Estimates, from a fitted model

Table. ML-estimated energy gap [electron volts].
P321 Li2PTe3: 1.3
Dy2Se0.25Te3.75SO14: 4.1
Na2LiGaSb0.1As1.9: 1.2
nickel copper oxide (Ni0.3Cu0.7O) (Fm-3m): 1.5
K2La1.8Sm0.2Ti3O10: 3.4
rubidium potassium samarium selenide (Rb0.9K0.1SmSe2): 2.9
K2CrSe4O12: 2.8
cobalt tin indium sulfide (Co3Sn0.43In1.57S2): 0.43
ErV0.95Al0.05O4: 3.7
K2Nb2VAg15S16: 1.6
K2Pd0.05Pt0.95F6: 3.0
Cs2IrBr4.8F1.2: 1.4
RuSi0.26Ge0.74: 0.18
La2As2IO9: 4.5
InSbSe3: 1.2
Ag3NdO12Se3: 3.1